Machine-learning estimates, not calculations

Compound & Space group & Case & Theory & Remark & Result \\
\hline
bixbyite In2O3 & - & complex of a S_O substitution and scandium replacing an indium atom & estimated HSE06 & shallow levels aren't counted & thermodynamic +2/0 level above the valence band 1.72 eV \\
β-Si3N4 & - & Sr on Si's site next to interstitial Be & estimated HSE06 & shallow levels aren't counted & +2/+1 level relative to the VBM 0.25 eV \\
β-Ga2O3 & - & W_Ga-V_O complex & ML-HSE06 & shallow levels aren't counted & E(+5/+4) − E_VBM 1.14 eV \\
wurtzite AlN & - & Mn at an Al site next to Mo substituting for Al & ML-HSE06 & shallow levels aren't counted & transition level above valence band (+2/+1) 1.59 eV \\
silicon & - & Mn_Si-Sb_Si pair & ML-predicted HSE06 & shallow levels aren't counted & transition level above valence band (+1/0) 0.61 eV \\
hexagonal La2O3 & P-3m1 & one Te atom in place of a host O atom in the first coordination shell of Fe at an interstitial site & surrogate HSE06 & shallow levels aren't counted & transition level above valence band (+1/0) 3.47 eV \\
4H-SiC & P63mc & nearest-neighbor pair of a Zn_C substitution and a fluorine atom occupying a carbon site & ML-HSE06 & shallow levels aren't counted & (+2/+1) level measured from the valence band maximum 0.45 eV \\
cubic GaAs & - & Ga on As's site next to Li on Ga's site & ML-predicted HSE06 & shallow levels aren't counted & 0/-1 level, VBM-referenced 0.54 eV \\